compound & symmetry & system & method & remark & result \\
\hline
Sr$_{2}$Au$_{3}$Zn$_{4}$Ga & P$\bar{4}$m2, No. 115 & - & ML-DFT-r2SCAN & - & bulk elastic modulus 70 GPa \\
Mn$_{7}$Ga$_{16}$SeS$_{32}$ & C2/m, No. 12 & - & ML-DFT-HSE06 & - & estimated band gap 0.38 eV \\
NbHf7SiGe5 & Pnma & (101) slab & ML-DFT-r2SCAN & - & vacuum work function 4.01 eV \\
LaY$_{2}$ (001) surface & Imma, No. 74 & - & ML-DFT-r2SCAN & - & vacuum work function 2.97 eV \\
La0.5Bi0.5GaO3/AgNbO3 on K0.5Na0.5Ta0.25Nb0.75O3(001) & - & - & an ML model of a dielectric-dependent hybrid with spin–orbit coupling & this method failed a lab check & hole barrier from the first layer into the second layer -0.22 eV \\
MgMnSiO4 & Pnma & - & ML-r2SCAN+U & without LO-TO splitting & highest-frequency Γ mode without LO–TO splitting 976 1/cm \\
β-Ga$_{2}$O$_{3}$($\bar{2}$01) covered by V$_{3}$Pt & - & - & ML-DFT-r2SCAN & - & specific interfacial energy -0.15 J/m² \\
amorphous Al41Sr35Ta24 oxide & - & - & ML-DFT-r2SCAN & a learned potential made the glass & estimated bandgap with tail states 4.13 eV \\
amorphous Si68Zn26Y6 oxide & - & - & an ML model of a learned potential & - & dens. 2.74 g/cm³ \\
Sc4GeC2 & Cmcm & C and Ge on each other's sites, charge: 0 & ML-DFT-r2SCAN & - & close anti-site pair energy 2.25 eV \\
Ba$_{2}$YAg$_{3}$O$_{6}$ & P4/mmm, No. 123 & - & ML-r2SCAN+U & - & shear modulus G 35.9 GPa \\
Mn$_{16}$SiC$_{4}$ & C2/m, No. 12 & - & ML-DFT-r2SCAN & - & Drude plasma energy ħΩ_p 1.27 eV \\